| crystal | theory | remark | VBO (film relative to the substrate) [eV] |
|---|---|---|---|
| hexagonal BN(0001) on a rhombohedral Al₂O₃(011̄2) substrate | ML-r2SCAN+rVV10 with HSE06 band edges | - | 1.2 |
| Imm2 SrSi6N8(010) on I-42m Zr3GeO8(001) | ML-r2SCAN+rVV10 with HSE06 band edges | - | 2.3 |
| hexagonal MoS₂(0001) on a BaAgP(112̄0) substrate | ML-r2SCAN+rVV10 with HSE06 band edges | - | -1.0 |
| P-43m Cu3NbS4(110) on I-42d CuInSe2(110) | ML-r2SCAN+rVV10 with HSE06 band edges | - | -0.4 |
| GaS(0001) on an In₄Sn₃O₁₂(011̄) substrate | ML-r2SCAN+rVV10 with HSE06 band edges | - | 1.7 |
| Bi₂Se₃O₁₀(110) on a Xe(111) substrate | ML-r2SCAN+rVV10 with HSE06 band edges | - | 0.1 |
| Si(100) on a Cs₂S(001) substrate | ML-r2SCAN+rVV10 with HSE06 band edges | - | 1.3 |
| ZnF₂(100) on a GdNbS₄(010) (P2/c) substrate | ML-r2SCAN+rVV10 with HSE06 band edges | 4f levels left out | -3.5 |